Surrogate-model predictions

Task: estimate the surrogate HSE06 result for a complex of Al on the Hf sublattice and the Na-on-Hf substitution at nearest-neighbour separation in monoclinic HfO2 (remark: shallow levels aren't counted).
Answer: position of the 0/-1 level above the VBM 0.94 eV